According to ML-DFT (PBEsol), Be2 La3 Si3 (space group P4$_{1}$32) has a predicted VBM–CBM gap of 0.00 eV.
At the ML-DFT (r2SCAN) level, Al3 B4 Dy1 O12(11$\bar{2}$3) (space group R32) shows a specific surface energy of 1.35 J m⁻².